# Properties predicted by machine learning for possibly hypothetical materials

Sn(100) on top of MnP-structured IrSi(011) was studied in ML-r2SCAN+rVV10 (remark: this method failed a lab check), where its interfacial cleavage energy equals 1.8 J/m².
CdPdO3 (space group Cmcm) was studied in ML-r2SCAN, quasi-harmonic to first order, where its mean linear thermal expansion coefficient at 300 K from r2SCAN equals 8 ppm/K.